* monoclinic Sr5N2Se2 (C2/m): ML-DFT (r2SCAN) effective hole mass 2.2 mₑ
* LiBaSb (Pnma): ML-DFT (r2SCAN) effective hole mass 0.4 mₑ